Estimates, from a fitted model

The ML-estimated band gap energy characteristic of AlSbBr6 (C2/m) is 2.74 eV. The ML-estimated Debye characteristic temperature characteristic of Pd$_{0.7}$Ni$_{0.3}$ is 285 K. The ML-estimated energy of formation characteristic of La$_{6}$MoO$_{12}$ is -3.44 eV/at.. The ML-estimated Young's modulus E characteristic of Gd$_{2}$N$_{6}$Zr$_{3}$ is 269 GPa. The ML-estimated elastic constant C11 characteristic of Pm-3m CaNi0.3BRh2.7 is 250 gigapascals.